Values estimated by a neural network for known or invented materials:

* a-Al₂O₃–Sc₂O₃–SiO₂ (67.9 mol% Al₂O₃, 20.8 mol% Sc₂O₃, 11.3 mol% SiO₂): ML-HSE06 (remark: a learned potential made the glass) predicted band gap including tail states 5.4 eV
* amorphous As39Si6Te55: ML-HSE06 (remark: a learned potential made the glass) predicted band gap excluding tail states 1.4 eV
* amorphous Sb87Ti13 oxynitride with 32% N: ML-HSE06 (remark: a learned potential made the glass) predicted band gap including tail states 2.5 eV
* amorphous S62Y34Ti4 oxide: ML-r²SCAN (remark: a learned potential made the glass) predicted band gap including tail states 3.5 eV
* a-Si₀.₄₆Al₀.₃₈Sc₀.₁₆O₀.₉₂N₀.₅₄: ML-r²SCAN (remark: a learned potential made the glass) predicted band gap including tail states 3.1 eV
* amorphous Sb46Ga8Se46: ML-HSE06 (remark: a learned potential made the glass) predicted band gap excluding tail states 1.6 eV
* amorphous Si0.81Y0.14Ti0.05OxNy (N/(N+O) = 0.39): ML-HSE06 (remark: a learned potential made the glass) predicted band gap including tail states 3.5 eV
* amorphous Sc70Si30 oxide: ML-HSE06 (remark: a learned potential made the glass) predicted band gap including tail states 5.4 eV
* a-Se₅₃Sb₄₇: ML-HSE06 (remark: a learned potential made the glass) predicted band gap excluding tail states 1.6 eV
* a-Te₄₅As₁₈Ge₁₈Se₁₂Si₇: ML-r2SCAN+D3 (remark: a learned potential made the glass) predicted band gap excluding tail states 1.1 eV
* amorphous As21Sb15Se64: ML-HSE06 (remark: a learned potential made the glass) predicted band gap excluding tail states 1.9 eV
* a-Al₂O₃–SiO₂–Sc₂O₃ (39.7 mol% Al₂O₃, 41.3 mol% SiO₂, 19 mol% Sc₂O₃): ML-r²SCAN (remark: a learned potential made the glass) predicted band gap including tail states 4.3 eV
* a-Ga₇₃As₁₈Se₉: ML-r2SCAN+D3 (remark: a learned potential made the glass) predicted band gap excluding tail states 1.6 eV
* amorphous As53Al47 oxynitride with 34% N: ML-r²SCAN (remark: a learned potential made the glass) predicted band gap including tail states 2.7 eV
* amorphous Si59Al26Sc15 oxide: ML-r²SCAN (remark: a learned potential made the glass) predicted band gap including tail states 4.3 eV
* amorphous Ta51Te49 oxide: ML-r²SCAN (remark: a learned potential made the glass) predicted band gap including tail states 2.9 eV
* amorphous Si54Sr33Y13 oxynitride with 5% N: ML-HSE06 (remark: a learned potential made the glass) predicted band gap including tail states 4.9 eV
* a-Se₄₉S₃₀Ga₁₄Si₇: ML-HSE06 (remark: a learned potential made the glass) predicted band gap excluding tail states 2.1 eV
* a-Te₅₁As₂₂Ge₂₀Si₇: ML-r2SCAN+D3 (remark: a learned potential made the glass) predicted band gap excluding tail states 1.1 eV
* a-S₃₉As₃₁Se₂₀Ge₁₀: ML-r2SCAN+D3 (remark: a learned potential made the glass) predicted band gap excluding tail states 2.0 eV
* a-Al₂O₃–Sc₂O₃–Ta₂O₅ (73 mol% Al₂O₃, 21 mol% Sc₂O₃, 6 mol% Ta₂O₅): ML-HSE06 (remark: a learned potential made the glass) predicted band gap including tail states 5.3 eV
* amorphous Al43Si29Y28 oxide: ML-r²SCAN (remark: a learned potential made the glass) predicted band gap including tail states 4.5 eV
* a-Y₀.₇₆Si₀.₂₄ON₀.₄₁: ML-r²SCAN (remark: a learned potential made the glass) predicted band gap including tail states 3.1 eV
* a-Ge₅₄Te₄₆: ML-r2SCAN+D3 (remark: a learned potential made the glass) predicted band gap excluding tail states 1.0 eV
* a-Se₆₄S₂₁Ge₁₅: ML-HSE06 (remark: a learned potential made the glass) predicted band gap excluding tail states 2.5 eV
* a-Se₆₆P₁₇Sb₁₄Si₃: ML-r2SCAN+D3 (remark: a learned potential made the glass) predicted band gap excluding tail states 1.5 eV
* amorphous Sn8S7Te85: ML-HSE06 (remark: a learned potential made the glass) predicted band gap excluding tail states 1.1 eV
* a-Si₀.₅₉Al₀.₄₁O₁.₀₃N₀.₅₁: ML-r²SCAN (remark: a learned potential made the glass) predicted band gap including tail states 3.6 eV
* a-Al₂O₃–SiO₂–MgO–TiO₂ (30.7 mol% Al₂O₃, 48.4 mol% SiO₂, 11.8 mol% MgO, 9.2 mol% TiO₂): ML-HSE06 (remark: a learned potential made the glass) predicted band gap including tail states 4.6 eV
* a-Al₂O₃–SiO₂–Y₂O₃–TiO₂ (30.1 mol% Al₂O₃, 48.5 mol% SiO₂, 16.9 mol% Y₂O₃, 4.4 mol% TiO₂): ML-r²SCAN (remark: a learned potential made the glass) predicted band gap including tail states 3.8 eV
* amorphous Sr43Si31Sc26 oxide: ML-HSE06 (remark: a learned potential made the glass) predicted band gap including tail states 5.2 eV
* a-Al₂O₃–SrO–SiO₂ (47.1 mol% Al₂O₃, 29.4 mol% SrO, 23.5 mol% SiO₂): ML-HSE06 (remark: a learned potential made the glass) predicted band gap including tail states 5.2 eV